compound  space group  functional  ε_s
CsRbPb6F12  P2_1/c  ML-r2SCAN+U and PBEsol+U  16.9